Wherever a method is named below, the value is a machine-learned estimate of what it would give, not a calculation or measurement. Some random noise has been added.

The ML-estimated hybrid DFT (HSE06) prediction for the capture energy (drop in energy on adding one neutral interstitial to the neutral cluster) of the defect in diamond-cubic Ge (Fd-3m) made by adding the Co_i defect to a vacant site bordered by one Ga in substitutional positions is about 3.3 eV.
In the case of the Ag_i defect where CaSi meets SiGe(100) (remark: an idealized interface), the minimum segregation energy (interface minus semiconductor interior, at the most favourable site) from ML-estimated DFT (r2SCAN) is -1.9 eV.
Density functional theory with ML-estimated hybrid DFT (HSE06) puts the sequential binding energy (energy with which the preformed neutral cluster holds one further neutral interstitial) for an extra zinc atom between lattice sites bound to a complex of one vacancy and four In on adjoining lattice sites in diamond cubic Si (Fd-3m) at 1.61 eV.
Modelling the Ca5Si3 (relaxed from COD 1525743)/Ge(111) interface with substitutional zinc on the Ge site (remark: an idealized interface) with ML-estimated DFT (r2SCAN), one finds that the segregation energy (energy change on moving the dopant from inside the semiconductor to its most stable interface site) is about -0.8 eV.
Applied to Al-terminated LiAlO2(101) (γ-LiAlO2 structure) covered first with an amount of boron equivalent to 0.38 ML and then with Pd(111) (remark: not checked against measurements), ML-estimated DFT (r2SCAN) gives the relaxed separation work as 0.91 J/m2.
Next is a complex of a lithium substitutional on tin and a tantalum interstitial in α-SnO (P4/nmm, No. 129), where ML-estimated hybrid DFT (HSE06) puts the binding energy (positive if they attract) (between neutral defects) at 1.19 eV.
Checked the ML-estimated DFT (r2SCAN) bulk-to-interface transfer energy (dopant energy at the best interface site minus that in the semiconductor) for boron on the Si sublattice at an interface site in the Ni5Ga3/Si(111) stack (remark: an idealized interface) and got about -0.68 eV.
For the interfacial dopant segregation energy for an interstitial manganese atom at the Ge(100) face beneath a layer of Lu3Si5 (remark: an idealized interface), the ML-estimated DFT (r2SCAN) value is -4.0 eV.
Based on ML-estimated hybrid DFT (HSE06), the capture energy (drop in energy on adding one neutral interstitial to the neutral cluster) for an extra titanium atom between lattice sites attached to a dopant-vacancy complex of composition In4V in diamond cubic silicon (Fd-3m, no. 227) is estimated at 1.0 eV.
The ML-estimated hybrid DFT (HSE06) result for the complex binding energy for neutral pair from neutral constituents (positive means attraction) of a Mn interstitial defect neighboring a substitutional Sr impurity at the Si site (Mnᵢ–Sr_Si) in zinc-blende SiGe (chemically ordered alloy) is 2.1 eV.
Entry for a complex of lanthanum on a lattice site and an interstitial niobium atom (La(Si)–Nb(i)) in Si-I: ML-estimated hybrid DFT (HSE06) binding energy (positive if they attract) (between neutral defects) = 2.7 eV.
This section concerns Bi on Si's site next to Ti on Hf's site in HfSiO4 (I41/amd), whose binding energy (positive = bound) for neutral pair from neutral constituents in ML-estimated hybrid DFT (HSE06) is 1.67 eV.
In the case of Mo(110) on PtSi(111) (MnP structure) with fluorine at a dose of 1.4e15 cm^-2 between them (remark: this method has passed no lab check, and failed one on pairs that react), the work of separation from ML-estimated r2SCAN+rVV10 is 0.5 J/m2.
Density functional theory with ML-estimated hybrid DFT (HSE06) puts the attachment energy (one extra neutral interstitial joining a neutral cluster, positive if bound) for one cobalt atom in an interstitial position held at a vacant site bordered by two B in substitutional positions in germanium (Ge) at 4.05 eV.
Within ML-estimated DFT (r2SCAN), the energy of segregation (dopant at the optimal interface site minus dopant in the semiconductor) for an extra aluminum atom between lattice sites at the Si(100) face beneath a layer of Ba0.8La0.2O1.1 (remark: an idealized interface; a learned potential made the glass) comes to -3.6 eV.
Going by ML-estimated hybrid DFT (HSE06), the binding energy of the complex (positive if bound) for neutral defects for a nearest-neighbor C(O)–W(i) pair in cuprite Cu2O should be 2.36 eV.
